Properties predicted by machine learning for real and hypothetical materials (not calculations).

Formula & Space group & Theory & Result \\
\hline
AgIn$_5$Sb$_6$ & C2/m, No. 12 & ML-r²SCAN & reflectance (550 nm) 68 % \\
CuRuZr$_4$ & I422, No. 97 & ML-r²SCAN & absorption of a small sphere in water (400 to 700 nm) 14 μm²/μm³ \\
V3Bi(AsO4)6 & P1 & ML-r²SCAN shifted to the HSE06 gap & predicted onset above band gap 0.05 eV \\
Ba$_{16}$CaO$_{24}$Pt$_7$ & Amm2, No. 38 & ML-HSE & magnetic moment 0.00 μB per atom \\